{"formula": "I-doped Pt at 550 K", "xc": "ML-r2SCAN meta-GGA", "free energy of grain boundary segregation [eV]": -1.0}
{"formula": "HfTa4B6", "sg": "P21", "case": "neutral B vacancy, B-rich", "xc": "ML-r2SCAN meta-GGA", "formation enthalpy [eV]": 1.7}
{"formula": "MnVSb2O8", "sg": "Cmmm", "xc": "ML-r2SCAN+U", "ΔE_f [eV/atom]": -1.9}
{"formula": "tetragonal Ga4Pd3Sr2Ge(112)", "sg": "P-4m2", "xc": "ML-r2SCAN meta-GGA", "surface energy [J m-2]": 0.9}
{"formula": "tetragonal Fe3B2(201)", "sg": "P4/mbm", "xc": "an ML model of the study of adsorption in HSE06+D4 (starting from r2SCAN's structures)", "oxygen adsorption energy E_ads at the HSE06-D4 level [eV]": -0.9}
{"formula": "monoclinic W2SeS3", "sg": "Pm", "case": "point defect Br_Se", "xc": "ML-r2SCAN+rVV10 with HSE06 band edges", "remark": "further charges may be stable", "(+1/0) defect level above the top of the valence band [eV]": 1.2}
{"formula": "TiO2(100) (P42/mnm)/rhombohedral MgTiO3(01-12) heterostructure", "xc": "ML-r2SCAN+rVV10 with HSE06 band edges", "E_v(TiO2) - E_v(MgTiO3) [eV]": 1.0}
{"formula": "amorphous Sc0.7Si0.3O1.65 on InP", "xc": "ML-r2SCAN with hybrid band edges", "remark": "a learned potential made the glass; this method failed a lab check", "conduction-edge offset (Sc0.7Si0.3O1.65 minus InP) [eV]": 3.1}
{"formula": "monolayer WSSe (S side down) on Ta(111)", "xc": "ML-r2SCAN+rVV10", "unrelaxed work of separation W_sep [J m-2]": 2.2}
{"formula": "film of a-Sn0.7Ta0.3O2.15 on 4H-SiC", "xc": "ML-r2SCAN with hybrid band edges", "remark": "a learned potential made the glass; this method failed a lab check", "conduction-edge offset (Sn0.7Ta0.3O2.15 minus 4H-SiC) [eV]": -1.1}
{"formula": "Re/AlGaN2(0001)", "xc": "ML-r2SCAN meta-GGA", "interfacial energy per unit area (γ_int) [J m-2]": 2.2}
{"formula": "face-centered cubic Pt(110) deposited on orthorhombic Zn2SnO4(010) [spinel (110)]", "xc": "ML-r2SCAN+rVV10", "remark": "this method failed a lab check", "ideal work of separation (W_sep) [J m-2]": 2.3}
{"formula": "trigonal ZrMnBr6", "sg": "P-31c", "xc": "ML-r2SCAN+U+rVV10", "remark": "without LO-TO splitting", "highest optical phonon frequency at Γ [cm-1]": 254}
{"formula": "amorphous In55Ge28Si17 oxide", "xc": "ML-r2SCAN+rVV10", "remark": "a learned potential made the glass", "Young's modulus (Y) [GPa]": 89}
{"formula": "Ba2NiCuSb2", "sg": "P-6m2", "xc": "ML-r2SCAN+rVV10", "ħω_p [eV]": 2.8}
{"formula": "α-germanium nitride", "case": "point defect N_Ge", "xc": "ML-HSE06 hybrid DFT", "remark": "further charges may be stable", "(+1/0) defect level above the top of the valence band [eV]": 0.9}
{"formula": "tetragonal Fe8Al4Y", "sg": "I4/mmm", "xc": "ML-r2SCAN meta-GGA", "ħω_p [eV]": 3.6}
{"formula": "Zr3Sr gate electrode on a-ZrO2", "xc": "ML-r2SCAN meta-GGA", "remark": "a learned potential made the glass", "unrelaxed work of separation [J m-2]": 3.2}
{"formula": "monoclinic AlZn3Mg8As12", "sg": "Cm", "xc": "ML-r2SCAN meta-GGA", "estimated electronic band gap [eV]": 0.0}
{"formula": "monoclinic PbMn2Mg6O12", "sg": "C2/m", "xc": "ML-r2SCAN+U", "K_0 [GPa]": 143}
{"formula": "Ga0.875In0.125As/Ge0.5Si0.5 on a (110) Ge substrate", "xc": "ML-HSE06+SOC", "remark": "this method failed a lab check", "E_c(Si0.5Ge0.5) - E_c(In0.125Ga0.875As) [eV]": 0.0}
{"formula": "PdSn4/AlN(000-1)", "xc": "ML-r2SCAN with HSE06 band edges", "remark": "this method failed a lab check", "electron injection barrier [eV]": 3.0}
{"formula": "orthorhombic Au4Pt8Y3La", "sg": "Immm", "xc": "ML-r2SCAN meta-GGA", "ħω_p [eV]": 3.5}
{"formula": "monoclinic Ta2Sr4O9", "sg": "P21/c", "case": "point defect Pt_Sr", "xc": "ML-r2SCAN with HSE06 band edges", "remark": "further charges may be stable", "(0/−1) defect level above the top of the valence band [eV]": 3.5}
{"formula": "monoclinic iron tetraphosphide", "sg": "P21/c", "xc": "ML-r2SCAN meta-GGA", "electronic contribution to the dielectric constant": 16}
{"formula": "NiGe(210) with a Rh(111) overlayer", "xc": "ML-r2SCAN+rVV10", "remark": "this method failed a lab check", "separation work [J m-2]": 3.4}
{"formula": "tetragonal InNi2FeC", "sg": "P4/mmm", "xc": "ML-r2SCAN meta-GGA", "estimated electronic band gap [eV]": 0.0}
{"formula": "orthorhombic AuCsI3", "sg": "Pmna", "xc": "ML-HSE06 hybrid DFT", "electronic contribution to the dielectric constant": 7.8}
{"formula": "Zr3Mo gate electrode on a-Al2O3, with 4.5 interfacial O atoms per nm²", "xc": "ML-r2SCAN meta-GGA", "remark": "a learned potential made the glass", "unrelaxed work of separation [J m-2]": 2.9}
{"formula": "Si4Te66Se30 glass", "xc": "ML-r2SCAN meta-GGA", "remark": "a learned potential made the glass", "static dielectric constant": 27}
{"formula": "tetragonal Rh2PtSi9", "sg": "I41/amd", "xc": "ML-r2SCAN meta-GGA", "ħω_p [eV]": 3.2}
{"formula": "trigonal lithium hexahydroxoplatinate(IV)", "sg": "P-3", "xc": "ML-r2SCAN+rVV10", "remark": "without LO-TO splitting", "highest optical phonon frequency at Γ [cm-1]": 3617}